# Surrogate-model predictions for known or invented materials (not calculations)

Y8AsP3Te3 in R-3m
functional: ML-r2SCAN+rVV10
ΘD: 327 K

SrLuIO₆ in P3̄1c, trigonal
functional: ML-DFT (r2SCAN)
ΘD: 357 K